# Predictions of a model fitted to DFT for real and hypothetical materials

ML-r2SCAN+rVV10 with HSE06 band edges gives Fm-3m Al(100) on I4/mmm Na4OI2(001), fit 2 (remark: this method failed a lab check) an electron barrier of 2.24 eV.
ML-DFT-r2SCAN gives GdO_x-inserted amorphous SiO₂/HfO₂ at a cation dose of 3.6×10¹⁴ cm⁻² (remark: a learned potential made the glass; this method failed a lab check; the HfO2 is largely crystalline) a threshold shift of -0.446 V.
ML-r2SCAN+U predicts that a (001) slab of ZnInVI₆ (space group C2, #5) (from the bulk band edges) has an ionization energy of 5.61 eV.
ML-DFT-r2SCAN predicts that Sc₆In₂N₅ (space group C2/m, #12) has a mean linear thermal expansion at 300 K of 8.8 ppm/K.
ML-DFT-HSE06 predicts that a (201) slab of Sc₃GaO₃N₂ (space group Pnma, #62) (from the bulk band edges) has an ionization energy of 5.32 eV.
ML-RPBE predicts that the (10-11) surface of HfTi2Nb4Mo (space group R-3m) has an adsorption energy of H by RPBE of -0.82 eV.
ML-DFT-r2SCAN predicts that gallium antimonide (001) covered by TiOs has an interface energy of 1.16 J/m².
ML-r2SCAN+rVV10 with HSE06 band edges predicts that lead iodide monolayer supported on niobium diselenide (remark: this method failed a lab check) has an electron barrier of 1.51 eV.